ZnIr2Y2 (Immm) by ML-DFT-r2SCAN -> plasma frequency 4.0 eV
Ru7ScGe2 (I4/mmm) by ML-DFT-r2SCAN -> plasma frequency 3.7 eV
Ni2CrAl6ZrY3 (P4/mmm) by ML-DFT-r2SCAN -> plasma frequency 2.7 eV
CoMnSi (P3m1) by ML-DFT-r2SCAN -> plasma frequency 3.2 eV
IrTiTh2 (P21/m) by ML-DFT-r2SCAN -> plasma energy in r2SCAN 3.0 eV
Ni7Ga2Zn4Al4Ge7 (P-6m2) by ML-DFT-r2SCAN -> plasma frequency 4.7 eV
Pt4Ca2SrSb4 (I4mm) by ML-DFT-r2SCAN -> plasma frequency 3.3 eV
Pt3Co13 (R3m) by ML-DFT-r2SCAN -> plasma frequency 5.5 eV
Ga8Pt2Co3 (Cmmm) by ML-DFT-r2SCAN -> plasma frequency 4.4 eV
Sn2PtNb2Zr3 (I4/m) by ML-DFT-r2SCAN -> plasma frequency 2.9 eV
NiFe7Mn4Ho (C2/m) by ML-DFT-r2SCAN -> plasma frequency 2.5 eV
Au3AgZr4 (P4mm) by ML-DFT-r2SCAN -> plasma frequency 3.9 eV
IrRhMgSc (F-43m) by ML-DFT-r2SCAN -> plasma frequency 6.5 eV
Zr2Nb5Ru6Rh3Au4 (P3m1) by ML-DFT-r2SCAN -> plasma frequency 2.5 eV
HfLa2CaAs4 (P2/m) by ML-DFT-r2SCAN -> plasma frequency 1.4 eV
Ga12PdMg2 (P4/nbm) by ML-DFT-r2SCAN -> plasma frequency 5.8 eV
InGaMgCa (Cmcm) by ML-DFT-r2SCAN -> plasma frequency 4.5 eV
Ti2Mn2AlInGa2 (Cmm2) by ML-DFT-r2SCAN -> plasma frequency 2.8 eV
Y8NiPt2 (C2/m) by ML-DFT-r2SCAN -> plasma frequency 2.0 eV
MgSc4Y5 (P4/mmm) by ML-DFT-r2SCAN -> plasma frequency 2.1 eV
Zn5Rh6Sb (Immm) by ML-DFT-r2SCAN -> plasma frequency 5.1 eV
Ga3Pd4Sr2Ge (P-4m2) by ML-DFT-r2SCAN -> plasma frequency 4.5 eV
IrRaBa2 (Immm) by ML-r2SCAN+rVV10 -> plasma frequency 2.4 eV
TeCrAlC (R3m) by ML-DFT-r2SCAN -> plasma frequency 2.3 eV